Machine-learning estimates, not calculations

compound & functional & remark & result \\
\hline
cubic BaO(100)/rhombohedral NaInS₂(101̄4) & ML-r2SCAN+rVV10 & - & work of interfacial separation 0.85 J/m² \\
cubic Pd(110)/hexagonal Ru(101̄1) & ML-r2SCAN+rVV10 & - & work of interfacial separation 4.2 J/m² \\
cubic ZnAl₂O₄(100)/tetragonal Sr₂TiO₄(001) & ML-r2SCAN+rVV10 & - & work of interfacial separation 1.8 J/m² \\
monoclinic TaS₃(102̄)/cubic Nb(100) & ML-r2SCAN+rVV10 & - & work of interfacial separation 3.37 J/m² \\
Na(110)/NaCl(110) interface & ML-r2SCAN+rVV10 & this method failed a lab check: a work of adhesion's change between two substrates & work of separation (WoS) 0.33 J/m² \\
tetragonal BaHfN₂(001)/tetragonal CuGaTe₂(110) & ML-r2SCAN+rVV10 & - & work of interfacial separation 0.56 J/m² \\
hexagonal MgB₂(101̄1)/cubic LuRh₂(110) & ML-r2SCAN+rVV10 & - & work of interfacial separation 3.45 J/m² \\
P21/c Co2Al9(001) on Pm-3m RuAl(110) & ML-r2SCAN+rVV10 & - & work of interfacial separation 4.25 J/m² \\
cubic Co₂MnSi(110)/orthorhombic Pd₃Te₂(010) & ML-r2SCAN+rVV10 & - & work of interfacial separation 2.44 J/m² \\
cubic BaZrO₃(100)/hexagonal MoTe₂(0001) & ML-r2SCAN+rVV10 & - & work of interfacial separation 0.49 J/m² \\
Sr(001)/Ti-ended Ti₂SnC(0001) interface & ML-r2SCAN+rVV10 & this method has passed no lab check, and failed one on pairs that react & work of separation (WoS) 1.61 J/m² \\
tetragonal Ti₅Te₄(100)/cubic ThN(100) & ML-r2SCAN+rVV10 & - & work of interfacial separation 0.77 J/m² \\
Fm-3m ThN(111) on I-42m Cu2HgGeS4(110) & ML-r2SCAN+rVV10 & this method failed a lab check: work of separation & work of interfacial separation 3.12 J/m² \\
rhombohedral LaCuO₃(112̄0)/orthorhombic Ir₂Si(001) & ML-r2SCAN+rVV10 & - & work of interfacial separation 2.72 J/m² \\
cubic BaMoO₃(111)/cubic LaMg(111) & ML-r2SCAN+rVV10 & - & work of interfacial separation 3.24 J/m² \\
cubic Pd₁₆S₇(110)/cubic TaRuSb(110) & ML-r2SCAN+rVV10 & this method failed a lab check: work of separation & work of interfacial separation 3.06 J/m² \\